Properties predicted by machine learning for real and hypothetical materials.

formula & symmetry & functional & birefringence (λ = 589 nm) \\
\hline
triclinic Sn$_4$TeMoS$_3$O$_3$ & P$\bar{1}$ & ML-r2SCAN+rVV10 shifted to the HSE06 gap & 1.00 \\
Mg2ScAsO6 & R-3 & ML-r2SCAN shifted to the HSE06 gap & 0.0170 \\
SeCdSn2As4 & I-4 & ML-r2SCAN shifted to the HSE06 gap & 0.31 \\
triclinic ordered Ba$_{1.5}$Sr$_{0.5}$As$_2$O$_7$ & P$\bar{1}$ & ML-r2SCAN shifted to the HSE06 gap & 0.0205 \\